In$_{6}$Ir$_{2}$Ca (space group P-3m1, #164), neutral vacant calcium site (Va$_{Ca}$), Ca-rich
functional: ML-r²SCAN
unrelaxed defect formation energy: 2.65 eV

CaAlAsSe (space group R3m, #160), neutral vacant arsenic site (Va$_{As}$), As-rich
functional: ML-r²SCAN+rVV10
unrelaxed defect formation energy: 4.73 eV